This document contains no calculations or measurements, only machine-learned estimates of what each named method would give. Some random noise has been added.

The value we adopt for the ML-HSE06 neutral-pair binding energy of interstitial Ni adjacent to substitutional Sn in Si (Fd-3m) is 0.3 eV.
The defect binding energy (pair and separate parts all uncharged, positive means bound) that ML-HSE06 assigns to the Au_i defect adjacent to an interstitial Mo atom in germanium is 0.8 eV.
With the ML-HSE06 functional, the pair binding energy for germanium containing an interstitial Na atom and Al at a site normally held by Ge as nearest neighbours (remark: all defects neutral) works out to about 1.1 eV.
In ML-HSE06, the binding energy (drop in energy from two distant neutral defects to one neutral pair) associated with an extra N atom between lattice sites with one Pt atom in an interstitial position as its nearest neighbour in SiGe, ordered as zinc blende (the real alloy is random) is about 2.1 eV.
The ML-HSE06 value of the pairing energy (isolated neutral defects minus neutral pair, positive if bound) for the 1NN complex of interstitial Mo with Ag on a host lattice site in Si (Fd-3m) is 1.8 eV.
Within ML-HSE06, the defect-defect binding energy for a pair of adjacent defects in SiGe, ordered as zinc blende (the real alloy is random) comprising substitutional Mg on the Si site and one Y atom in place of a host Ge atom (remark: all defects neutral) comes to 2.2 eV.
The entry for a dopant-vacancy complex of composition GaIn2V in germanium records the ML-HSE06 total binding energy (fully separated minus clustered, neutral charge states throughout) as 2.66 eV.
Property: defect-pair binding energy; system: a defect pair in silicon with one Nb atom in an interstitial position next to one Cl atom in place of a host Si atom (remark: all defects neutral); ML-HSE06 value: 1.5 eV.
We consider the 1NN complex of an extra Sc atom between lattice sites with one N atom in an interstitial position in SiGe, ordered as zinc blende (the real alloy is random), for which the ML-HSE06 binding energy (neutral pair relative to its separate neutral parts, positive if bound) is about 2.7 eV.
Using ML-HSE06, we find that the defect binding energy (pair and separate parts all uncharged, positive means bound) for substitutional vanadium on the Si site in the first coordination shell of the B interstitial in Si is 2.1 eV.
We report the ML-HSE06 neutral-pair binding energy for the F_Si substitutional defect and Sn occupying one Ge site in adjacent positions in the SiGe (F-43m) lattice as 1.1 eV.
For a vacant site bordered by one Ga and one S in substitutional positions in Ge, the ML-HSE06 overall cluster binding energy (all species neutral, positive when more stable than the fully separated parts) is 2.9 eV.
Within the ML-HSE06 approximation, the sequential binding energy (energy with which the preformed neutral cluster holds one further neutral interstitial) for interstitial Co trapped by a vacancy decorated with one Te on adjacent substitutional sites in germanium takes the value 2.95 eV.
